Machine-learning estimates, not calculations

A single Mn atom replacing Hf and the Lu-on-Hf substitution on neighbouring sites in monoclinic HfO2 was studied in ML-HSE06 (remark: shallow levels aren't counted), where its 0/-1 thermodynamic level below the CBM equals 4.35 eV.